At the ML-r²SCAN level, CoMnYGe₂(116) surface (I4̄m2) shows a work function of 4.0 eV.
According to ML-r²SCAN, the (113) surface of MgPt5Sb (P4/mmm) has a work function of 5.0 eV.